Estimated by a model fitted to DFT

compound & method & work of separation W_sep [J m-2] \\
\hline
Fd-3m Bi2Ir2O7(111) on Imm2 Cu2GeTe3(101) & surrogate r2SCAN+rVV10 & 1.46 \\
cubic strontium sulfide (100)/antifluorite potassium telluride (111) interface & surrogate r2SCAN+rVV10 & 0.24 \\